Estimated by a model fitted to DFT

compound & space group & system & method & remark & result \\
\hline
h-BN & - & Zr-on-B substitution in the first coordination shell of F on the N sublattice & ML-estimated HSE06 & - & binding energy (positive if they attract) (F_N(-1) + Zr_B(-1) → F_N–Zr_B(-2)) 3.46 eV \\
4H-SiC & - & silver substituting for silicon next to a fluorine atom at an interstitial site & ML-estimated HSE06 & shallow levels aren't counted & transition level above valence band (+1/0) 0.44 eV \\
zinc-blende AlAs & - & B_Al-Ca_Al pair & estimated HSE06 & - & binding energy (positive if they attract) (B_Al(0) + Ca_Al(-1) → B_Al–Ca_Al(-1)) 0.25 eV \\
zinc-blende BAs & - & vacancy left by a missing As atom as a nearest neighbour of the Hf-on-B substitution & estimated HSE06 & shallow levels aren't counted & transition level above valence band (+2/+1) 0.05 eV \\
zircon, ZrSiO4 & - & Ca_Zr-N_i pair & ML-estimated HSE06 & shallow levels aren't counted & ε(-1/-2) − E_V 3.58 eV \\
MgO & Fm-3m & Ba substituting for Mg next to Li at a Mg site & ML-HSE06 & - & complex binding energy for total charge -1 0.31 eV \\
wurtzite AlN & P63mc & Hf on the Al sublattice immediately neighbouring the C interstitial & ML-estimated HSE06 & shallow levels aren't counted & ε(+5/+3) above the valence band maximum 0.18 eV \\
α-quartz SiO2 & P3221 & first-neighbour pair formed by Zn occupying one Si site and Sn occupying one Si site & ML-HSE06 & - & binding energy for Sn_Si(0) + Zn_Si(+1) → Sn_Si–Zn_Si(+1) 0.35 eV \\
rutile GeO2 & P42/mnm & Ba on Ge's site next to interstitial Cr & ML-estimated HSE06 & shallow levels aren't counted & +1/0 charge-state transition energy above the VBM 2.08 eV \\
GaN & P63mc & +2 state of Cr interstitial, wurtzite & ML-estimated HSE06 & - & long-range migration barrier 1.51 eV \\
Ga2O3 & - & Re substituting Ga and migrating via a Ga vacancy [-3], β-phase & ML-r2SCAN & - & hopping barrier for long-range diffusion 2.47 eV \\
rhombohedral LaAlO3 & R-3c & one Hf atom in place of a host Al atom with a single Mn interstitial as its nearest neighbour & ML-predicted HSE06 & - & complex binding energy, Hf_Al(+1) + Mn_i(+2) → Hf_Al–Mn_i(+3) -0.19 eV \\
α-Al2O3 & - & Al monovacancy and an interstitial Be atom on neighbouring sites & surrogate HSE06 & - & binding energy (positive if they attract) (Fermi level at the conduction band's bottom) 0.81 eV \\
SiGe, ordered as zinc blende (the real alloy is random) & - & Mg_Ge-V_Ge pair & ML-predicted HSE06 & shallow levels aren't counted & E(-2/-3) − E_VBM 1.08 eV \\
monoclinic HfO2 & - & Cu on Hf's site next to Te on O's site & estimated HSE06 & - & E_B (neutral) 4.43 eV \\
zinc-blende InP & - & interstitial Be next to interstitial Fe & estimated HSE06 & - & binding energy (attraction positive) for Be_i(+2) + Fe_i(+1) → Be_i–Fe_i(+3) -0.48 eV \\
zircon-type HfSiO4 & - & nearest-neighbour pair of C substituting for Hf and the Ga_O substitutional defect & ML-estimated HSE06 & shallow levels aren't counted & location of ε(-2/-3) above the valence band edge 5.13 eV \\
rutile TiO2 & - & Si on Ti's site next to interstitial N & ML-estimated HSE06 & - & energy released by the reaction Si_Ti(0) + N_i(+1) → Si_Ti–N_i(+1) 0.45 eV \\
fluorite CeO2 & - & first-neighbour pair formed by substitutional Y on the Ce site and W occupying one Ce site & ML-predicted HSE06 & - & binding energy of the pair in charge state 0 0.38 eV \\
bulk 2H-WSe2 & - & complex of Mg on the W sublattice and P occupying one Se site at nearest-neighbour separation & ML-estimated HSE06 & shallow levels aren't counted & 0/-1 charge-state transition energy above the VBM 0.3 eV \\
CaF2 & - & interstitial Au atoms, q = -1, fluorite-type & ML-r2SCAN & - & kinetic barrier to long-range diffusion 0.98 eV \\
HfZrO4 & Pc & F occupying one O site directly beside Te at a site normally held by O, an ordered alloy & ML-HSE06 & - & association energy for F_O(+1) + Te_O(-2) → F_O–Te_O(-1) 0.96 eV \\
Ge & Fd-3m & iron migration by the interstitial mechanism, diamond-cubic, charge +2 & ML-estimated HSE06 & - & energy barrier for diffusion (excluding formation) 0.56 eV \\
ZnTe & F-43m & interstitial tungsten diffusion, zinc-blende, charge +1 & ML-estimated r2SCAN & - & kinetic barrier to long-range diffusion 1.1 eV \\